Learned estimates of DFT results (not calculations).

Within ML-r2SCAN, N₂₁Ga₈Pb₇ [#225] is found to have an elastic constant (C12) of 113 GPa. Within ML-r2SCAN, Sr5IrIn4 [P4/mmm] is found to have an elastic constant (C12) of 27 GPa. Within ML-r2SCAN, HoTiSi [P4/nmm] is found to have an elastic constant (C12) of 83 GPa. Within ML-r2SCAN, ScRuRhIn [#47] is found to have an elastic constant (C12) of 123 GPa. Within ML-r2SCAN, Sr₃La₆Sc₂₄In₆Ni₂₀ [#71] is found to have an elastic constant (C12) of 47 GPa. Pt₄Ag [#71] was studied in ML-r2SCAN, where its elastic constant (C12) equals 194 GPa. RbSr₂(N₃)₅ [#46] was studied in ML-r2SCAN, where its elastic constant (C12) equals 25 GPa. Within ML-r2SCAN, Ca₂Au₄AlIn₃ [#115] is found to have an elastic constant (C12) of 55 GPa. Within ML-r2SCAN, LaRuCu [#74] is found to have an elastic constant (C12) of 91 GPa. Within ML-r2SCAN, ScLaRh₄ [#65] is found to have an elastic constant (C12) of 119 GPa. Sb11Ir2 [I-43m] was studied in ML-r2SCAN, where its elastic constant (C12) equals 39 GPa. Within ML-r2SCAN, Zr₂MnAg [#99] is found to have an elastic constant (C12) of 52 GPa.